# Surrogate-model predictions for known or invented materials (not calculations)

| Formula | Space group | Functional | Debye sound velocity v<sub>D</sub> [km s⁻¹] |
|---|---|---|---|
| Ca10Zn6Ni15S4 | Immm | ML-DFT (r2SCAN) | 3.06 |